{"compound": "terbium manganese telluride Tb₂Mn₃Te₅", "space_group": "P3̄m1", "method": "ML-DFT (r2SCAN)", "ε″ (interband, 5 eV)": 9.1}
{"compound": "Mg27ScAl2Au6", "space_group": "C222", "method": "ML-DFT (r2SCAN)", "bulk modulus −V(∂P/∂V) [GPa]": 53}
{"compound": "Ag₂GeMg₂Pt", "space_group": "I4mm", "method": "ML-DFT (r2SCAN)", "Debye sound velocity v_D [km s⁻¹]": 2.12}
{"compound": "ScAu on Ge(111)", "method": "ML-r2SCAN with HSE06 band edges", "remark": "this method failed a lab check", "p-SBH [eV]": 0.28}
{"compound": "Ba₄OPSb", "space_group": "C222₁", "method": "ML-r2SCAN+rVV10 shifted to the HSE06 gap", "Abbe number": 6.6}
{"compound": "calcium cadmium arsenide Ca₂CdAs₂", "space_group": "Cmc2₁", "method": "ML-DFT (r2SCAN)", "birefringence": 0.073}
{"compound": "InTe(100) on top of La₂O₂S(011̄1)", "method": "ML-r2SCAN+rVV10", "interface dipole potential [eV]": 0.93}
{"compound": "strontium molybdenum sulfide SrMoS₄", "space_group": "C2/m", "method": "ML-r2SCAN+rVV10 and r2SCAN", "stabilisation energy of the electron polaron [meV]": 50}
{"compound": "MgBe3S4", "space_group": "Pmn21", "method": "ML-HSEsol", "ρ_calc [g/cm³]": 2.33}
{"compound": "KNaGa2F8", "space_group": "Pmmm", "method": "ML-r2SCAN shifted to the HSE06 gap", "optical birefringence (λ → ∞)": 0.0107}
{"compound": "Ce2Mn2SnGeN", "space_group": "Cmmm", "method": "ML-DFT (r2SCAN)", "maximum spin moment within an atomic sphere [Bohr magnetons]": 3.45}
{"compound": "Cs2LiHgBr5", "space_group": "Cmc21", "method": "ML-r2SCAN+rVV10", "cohesive energy per atom [eV/atom]": 2.75}